Estimates for ideal, clean interfaces

Compound	Theory	Remark	Result
film of V8N (110) on TaN (10-10) (P-6m2)	ML-estimated r2SCAN+rVV10	-	work per unit area to separate the interface into two free surfaces 4.07 J m⁻²
film of NbB2 (11-20) on Ni2B (211)	ML-estimated r2SCAN+rVV10	-	work per unit area to separate the interface into two free surfaces 4.39 J m⁻²
film of FePt (001) on TiO2 (101) (P42/mnm)	ML-estimated r2SCAN+rVV10	this method failed a lab check: work of separation	work per unit area to separate the interface into two free surfaces 2.22 J m⁻²
Ti2N (111) covered by Na (110)	ML-estimated r2SCAN+rVV10	this method has passed no lab check, and failed one on pairs that react	reversible work per unit area to separate the interface into two free surfaces 0.98 J m⁻²